Properties predicted by machine learning for materials that may not exist

ML-r2SCAN predicts that NaYPd$_6$B [F$\bar{4}$3m, #216] has a r.m.s. Fermi speed of 6.10 ×10⁵ m/s.

ML-r2SCAN predicts that IrBSn$_4$ [I4$_1$/amd, #141] has a r.m.s. Fermi speed of 6.98 ×10⁵ m/s.

ML-r2SCAN gives La3Pt4Pd7 [C2/m] a r.m.s. Fermi speed of 3.43 ×10⁵ m/s.

ML-r2SCAN gives Bi$_5$Ga$_2$ [Cccm, #66] a r.m.s. Fermi speed of 8.4 ×10⁵ m/s.

ML-r2SCAN predicts that Mg2Ge2Sn [C2/c] has a r.m.s. Fermi speed of 6.06 ×10⁵ m/s.

ML-r2SCAN gives Mg$_3$In$_4$GaFeCu$_2$ [I4/mmm, #139] a r.m.s. Fermi speed of 6.51 ×10⁵ m/s.

ML-r2SCAN predicts that Zr3Ru2Mg [P4/mmm] has a r.m.s. Fermi speed of 4.37 ×10⁵ m/s.

ML-r2SCAN gives CaCo$_2$ZnGa [Imm2, #44] a r.m.s. Fermi speed of 4.42 ×10⁵ m/s.

ML-r2SCAN gives Pd$_6$PtAu$_2$ [C2/m, #12] a r.m.s. Fermi speed of 3.15 ×10⁵ m/s.

ML-r2SCAN gives La2Zr2In3Ge3N4 [P2/m] a r.m.s. Fermi speed of 5.70 ×10⁵ m/s.

ML-r2SCAN gives Ca$_2$YHf$_3$AlPt$_5$ [Pmma, #51] a r.m.s. Fermi speed of 3.41 ×10⁵ m/s.

ML-r2SCAN gives ZrNbMn$_2$ [Fm$\bar{3}$m, #225] a r.m.s. Fermi speed of 4.32 ×10⁵ m/s.